Task: estimate the ML-r2SCAN meta-GGA result for Y₃Ru₂Ni (space group P4/mmm).
Answer: highest plasma frequency 5.09 eV

Q: What does ML-r2SCAN meta-GGA give for ZrBi₂Pd₄Pt₄ (space group Pmn2₁)?
A: The highest plasma frequency is 3.67 eV.